Surrogate-model predictions for possibly hypothetical materials:

* AgGaGeS<sub>4</sub> (Imma, No. 74): ML-r²SCAN mean sound speed 2.81 km/s